Surrogate-model predictions for materials that may not exist

ML-HSE06 run on Li3Fe2SnAs3O12 (C2/m) finished: clamped-ion dielectric permittivity ε(∞) = 3.24
ML-r2SCAN+rVV10 run on ordered Hg₀.₂₅Cd₀.₇₅Se (P4̄m2), V_{Cd}⁰ defect, μ_Cd at the Cd-rich limit finished: formation energy E_f = 3.25 eV
ML-r2SCAN+rVV10 run on Sb₂Te₃(0001)/LiI(111) (remark: this method failed a lab check) finished: ideal work of separation (W_sep) = 0.24 J m-2
ML-r2SCAN run on melt-quenched amorphous Si-Sc-Al-O-N (cation ratio Si:Sc:Al = 63:20:17, N/(N+O) = 0.2) (remark: a learned potential made the glass) finished: estimated band gap E_g including band-tail states = 3.39 eV
ML-r2SCAN with HSE06 band edges run on CrP₂ in contact with InAlP₂(001) (remark: this method failed a lab check) finished: n-type Schottky barrier = 1.17 eV
ML-r2SCAN run on Ca2AgZn4Ga3 (P-4m2), Ga and Zn on each other's sites, charge: 0 finished: close anti-site pair energy = -0.13 eV
ML-r2SCAN run on TaMo₂C₂ (P6₃cm) finished: estimated band-gap energy = 0.00 eV
ML-r2SCAN, without spin-orbit coupling, over all directions run on AgZn₂AlO₄ (R3̄m) finished: CBM effective mass = 0.37 m0
ML-r2SCAN+U run on KLaTi₂O₆ (C2) finished: estimated band-gap energy = 2.66 eV
ML-r2SCAN and r2SCAN+rVV10 run on Ba3Se2Br2 (C2/m) finished: ε_s = 8.5
ML-r2SCAN with HSE06 band edges run on Nb3Ge on Ge(110) (remark: this method failed a lab check) finished: n-type Schottky barrier = 0.52 eV
ML-HSE06 + SOC run on Ga₀.₆₈₇₅In₀.₃₁₂₅As/GaSb₀.₁₈₇₅As₀.₈₁₂₅ heterojunction on a (001) GaAs substrate (remark: this method failed a lab check) finished: valence band step from GaAs₀.₈₁₂₅Sb₀.₁₈₇₅ to In₀.₃₁₂₅Ga₀.₆₈₇₅As = -0.17 eV
ML-r2SCAN+rVV10 run on Cs3K3Ba4Ta2O12 (F222) finished: effective hole mass = 3.3 m0
ML-r2SCAN run on Mg23SnN16 (P1), (120) surface finished: IP = 3.27 eV
ML-r2SCAN+rVV10 run on KBiMgS₃ (P2₁/m) finished: estimated band-gap energy = 2.34 eV
ML-HSE06 run on Na3Bi3PaSe8 (C2/c) finished: estimated band-gap energy = 1.77 eV
ML-r2SCAN+rVV10 run on amorphous Al22Te78 (remark: a learned potential made the glass) finished: gravimetric density = 5.13 g/cc
ML-r2SCAN run on Sc₄Ga₅ (R3̄m), (011̄8)-oriented surface finished: work function Φ = 3.87 eV
ML-r2SCAN+rVV10 run on BaMgSn₂Se₆ (P1̄), one tin and one barium atom with their lattice sites swapped, charge: 0 finished: close anti-site pair energy = 1.71 eV
ML-r2SCAN with HSE06 band edges run on Cu₃POSe₃ (Cm), F_{Se} defect, growth conditions most conducive to defect formation (remark: further charges may be stable) finished: defect formation enthalpy with the Fermi energy at midgap = 1.27 eV
ML-r2SCAN run on Y3Pd2Al7 (R-3m), (0001) surface finished: adsorption energy E_ads of H at the r2SCAN level = -0.54 eV
ML-r2SCAN run on LuBr3 (R-3c), at 300 K finished: isotopically pure lattice thermal conductivity = 1.07 W/(m·K)
ML-HSE06 run on Cu₂CdSiO₄ (Pmn2₁), Cu_{Si} defect (remark: further charges may be stable) finished: transition level ε(0/-1) measured from the VBM = 0.56 eV
ML-r2SCAN run on Y₈SiSe₃S₃ (R3̄m) finished: estimated band-gap energy = 0.00 eV